ML-DFT (r2SCAN) predicts that ScAuZn11 [P-62c] has a reflectance at the dip of 60.1 %.
ML-r²SCAN+U gives Na3MnCr2O6 [C2/m] an elastic constant C13 of 63 GPa.
ML-r²SCAN+U+rVV10 predicts that PaNICl3 [P-1] has an electron effective mass mn* (density of states) of 23.4 m_0.
ML-r²SCAN + spin-orbit coupling predicts that LuInF6 [R-3] has a conduction-band spin-splitting constant α of 0.0000 eV Å.
ML-r²SCAN+rVV10 predicts that ZrCaPd2Bi4 [P4mm] has an elastic constant C13 of 52 GPa.
ML-r²SCAN+U shifted to the HSE06 gap gives Mg2Mn(BO3)2 [P-1] a n(0) of 1.69.
ML-HSE06 + spin-orbit coupling gives the In0.1875Ga0.8125As0.0625Sb0.9375–Ge0.78125Si0.21875 heterointerface, pseudomorphic on InP(110) an estimated bandgap of Si0.21875Ge0.78125 of 0.305 eV.
ML-DFT (r2SCAN) predicts that K2Ge(IO3)6 [R-3] has a mean phonon frequency of 340 cm-1.
ML-DFT (r2SCAN) gives LaP3 [P63/mmc] an interband ε2 at 2 eV of 8.0.
ML-DFT (r2SCAN) gives Ca2Cu4ScSi3 [P-4m2] an elastic constant C13 of 66 GPa.
ML-DFT (r2SCAN) gives La7Co4Sn3Pt2Rh [Cm] a Js of 0.024 T.
ML-r²SCAN+rVV10 gives Cs2HoSbTe4 [Aea2] a mean phonon frequency of 81 cm-1.